Read every value below as a machine-learned estimate of what the stated method would give, not as a calculation or measurement. Some random noise has been added.

The ML-r2SCAN+rVV10 number for the work of separation (relaxed separated slabs minus the joined interface, per unit area, with the impurity on its preferred side) of a layer of Ru(0001) on a substrate of Sr-ended orthorhombic perovskite-type SrSnO3(010) with an amount of Cr equivalent to 0.80 ML sandwiched between them (remark: this method failed a lab check: a work of adhesion's change between two substrates) is about 2.0 J/m2.
The predicted dopant segregation energy (best interface site relative to the semiconductor interior, negative if the interface is preferred) for the Te_Si substitutional defect placed at the TaPt2-on-Si(001) interface (remark: an idealized interface), using ML-r2SCAN, is -1.9 eV.
For the YH2/Si(001) heterointerface hosting an extra Ag atom between lattice sites (remark: an idealized interface), the segregation energy per dopant atom at the ML-r2SCAN level of theory is -1.28 eV.
The value we adopt for the ML-r2SCAN segregation energy of one Zr atom in an interstitial position at the boundary between Ge(111) and a film of Na (remark: an idealized interface) is -2.16 eV.
